| Crystal | Symmetry | Functional | Plasma energy ħω_p [eV] |
|---|---|---|---|
| BaLaInSn | Imm2 | ML-DFT (r2SCAN) | 2.03 |